Machine-learning estimates, not calculations

## anatase TiO2, Sb(i)(+3)
estimated r2SCAN results
migration enthalpy: 1.44 eV

## orthorhombic NiSi, P_Ni–V_Ni pair
estimated r2SCAN results
rate-limiting migration barrier: 2.17 eV

## wurtzite BeO, S on O moving with a neighbouring V_O carrying total charge -2
estimated r2SCAN results
migration barrier: 5.56 eV

## SiC, I in interstitial configuration, q = +3, 4H
ML-HSE06 results
migration barrier: 2.87 eV